Estimates, from a fitted model

For each compound: ML-estimated Young's modulus [GPa]; ML-estimated bulk modulus B [GPa]; ML-estimated total thermal conductivity [W/(cm K)]; ML-estimated heat of formation [eV atom⁻¹]; ML-estimated highest optical phonon frequency [cm⁻¹]
Ho2Ni1.7444Pt0.0356In = 106 80 0.189 -0.57 220
Pd3C (Pnma) = 126 180 0.184 0.03 640
Ta0.45V0.55C (Fm-3m) = 492 310 0.271 -0.63 720
V0.98Ni0.02 = 99 160 0.362 -0.05 270
Ti0.39Ta0.435Nb0.145V0.03C = 515 290 0.210 -0.85 720
Bi2Se2O7 = 65 54 0.0125 -1.12 780
Ru2AlB2 = 311 220 0.302 -0.48 760
Ca10In3AgP10 = 83 56 0.0189 -1.08 340
DyPtBN = 214 210 0.157 -1.23 1100
Eu2Ge3 = 80 56 0.0330 -0.72 220
Ce0.91Mg4Sb11.72Bi0.25 = 64 44 0.0231 -0.35 230
Ti3Si = 185 130 0.116 -0.52 360
FeGa2.7Al0.3 = 174 100 0.060 -0.21 360
Ti3Si0.5Sn0.5C2 = 299 170 0.302 -0.87 690
Sr3Al3N5 = 142 110 0.0341 -1.30 800
GdRuGe2 = 132 110 0.083 -0.70 270